Output of a DFT surrogate (not calculations)

interface of AgTaO$_{3}$ with AgTa$_{x}$Nb$_{1-x}$O$_{3}$ (x = 0.25) on LaGaO$_{3}$(001); an ML model of a dielectric-dependent hybrid + spin-orbit coupling (remark: this method failed a lab check); conduction band lineup (AgTa$_{0.25}$Nb$_{0.75}$O$_{3}$ measured from AgTaO$_{3}$): -0.7 eV
Cu2ZnGeS4(001) [I-42m]/LuNiSb(110) [F-43m] heterojunction; ML-r²SCAN+rVV10 with HSE06 band edges; valence band lineup (Cu$_{2}$ZnGeS$_{4}$ measured from LuNiSb): -0.9 eV
Na$_{2}$Se(110)/trigonal SiO$_{2}$(10$\bar{1}$0) interface, coincidence cell 2; ML-r²SCAN+rVV10 (remark: this method failed a lab check); work of interfacial separation: 1.6 J/m2
interface of β-(Al$_{x}$Ga$_{1-x}$)$_{2}$O$_{3}$ (x = 0.625) with β-(Al$_{x}$In$_{1-x}$)$_{2}$O$_{3}$ (x = 0.75) on β-Al$_{0.25}$In$_{0.5}$Ga$_{1.25}$O$_{3}$(010); an ML model of a dielectric-dependent hybrid + spin-orbit coupling (remark: this method failed a lab check); conduction band lineup (β-Al$_{1.5}$In$_{0.5}$O$_{3}$ measured from β-Al$_{1.25}$Ga$_{0.75}$O$_{3}$): -0.3 eV
BaMg3(CO3)4 in R32, Li on Mg's site; ML-hybrid DFT (HSE06) (remark: further charges may be stable); acceptor level (0/-) above E$_{v}$: 0.8 eV
Fm-3m SrF2(111) on Imm2 Cu2SnTe3(121); ML-r²SCAN+rVV10 (remark: this method failed a lab check); work of interfacial separation: 0.3 J/m2
Re(10$\bar{1}$0)/InSe(0001) [P$\bar{6}$m2] interface; ML-r²SCAN+rVV10 with HSE06 band edges (remark: this method failed a lab check); barrier height Φ$_{Bn}$: 0.5 eV
CsBr(110)/CuBr(110) interface; ML-r²SCAN+rVV10 (remark: this method failed a lab check); work of interfacial separation: 0.3 J/m2
YIn3 on InGaAs2(001); ML-r²SCAN with HSE06 band edges (remark: this method failed a lab check); barrier height Φ$_{Bn}$: -0.4 eV
Ni$_{7}$Cu$_{6}$Si$_{3}$ in P4/mmm, (100) surface plane; ML-RPBE; ΔE_CH$_{3}$* (RPBE): 0.6 eV
interface of β-AlGaO$_{3}$ with β-Al$_{1.5}$In$_{0.25}$Ga$_{0.25}$O$_{3}$ on β-Al$_{0.75}$Ga$_{1.25}$O$_{3}$(010); an ML model of a dielectric-dependent hybrid + spin-orbit coupling (remark: this method failed a lab check); conduction band lineup (β-Al$_{1.5}$In$_{0.25}$Ga$_{0.25}$O$_{3}$ measured from β-AlGaO$_{3}$): -0.2 eV
orthorhombic BaNb$_{2}$O$_{6}$ in C222$_{1}$; ML-r²SCAN+U; K$_{0}$: 110 GPa
SrMn$_{2}$CrF$_{8}$ in Cmmm, (201) surface plane, from the bulk band edges; ML-r²SCAN+U; VBM depth below vacuum: 4.4 eV
Si$_{71}$C$_{29}$ glass (2.656 g/cc); ML-r²SCAN+rVV10 (remark: a learned potential made the glass); formation energy relative to the pure elements: 0.2 eV atom⁻¹
Y2GaPO6 in I4/m, P vacancy, in the growth that favours it most; ML-r²SCAN with HSE06 band edges (remark: further charges may be stable); formation energy (E$_{F}$ = E$_{g}$/2): 0.0 eV
Ba$_{2}$Mg$_{3}$F$_{10}$ in C2/m, lithium at the magnesium position; ML-DD-RSH-CAM (remark: further charges may be stable); acceptor level (0/-) above E$_{v}$: 3.6 eV
amorphous HoO$_{1.29}$N$_{0.14}$ deposited on MoTe$_{2}$ monolayer; ML-r²SCAN with hybrid band edges (remark: a learned potential made the glass; this method failed a lab check; 4f levels left out); conduction band offset (Ho$_{1}$O$_{1.29}$N$_{0.14}$ relative to MoTe$_{2}$): 2.6 eV
Pd2ErTe2 in I4/mmm; ML-DFT-PBEsol; bulk resistivity at room temperature: 53 uOhm cm
RhNi in Pbcm, (021) surface; ML-DFT (r2SCAN); work function Φ: 4.9 eV
Na$_{3}$BiPu$_{2}$S$_{6}$ in C2/m, (110) surface plane, from the bulk band edges; ML-hybrid DFT (HSE06); VBM depth below vacuum: 5.1 eV
Ag(111) on MoO3(100) (molybdite structure); ML-r²SCAN+rVV10 with HSE06 band edges; barrier height Φ$_{Bn}$: 0.4 eV
RbBrF$_{4}$ in P3m1; ML-r²SCAN+rVV10; estimated energy gap: 3.9 eV
DyBi$_{2}$O$_{4}$I in P4/mmm, cadmium at the dysprosium position; ML-r²SCAN with HSE06 band edges (remark: further charges may be stable; 4f levels left out); donor level (+/0) above E$_{v}$: 0.0 eV
Cs4Re2OCl10 in I4/mmm; ML-r²SCAN+rVV10 (remark: without LO-TO splitting); maximum zone-center phonon frequency (no LO-TO splitting): 820 1/cm